# Output of a DFT surrogate

1. HfPd2Pt5 in Fmmm, #69: ML-DFT-r2SCAN reflectivity at 633 nm 66.5 %
2. Zn5Ga2O8 in R3m: ML-r²SCAN shifted to the HSE06 gap lowest photon energy with direct absorption coefficient α_dir ≥ 10 μm⁻¹ 4.05 eV
3. Ca2NiAg4Ir4Rh4 in P63/m: ML-DFT-r2SCAN highest plasma frequency ωp in any direction 3.98 eV
4. Ag2MnS3 in C2/m, #12: ML-DFT-r2SCAN ΔE to next CB (same spin) 0.05 eV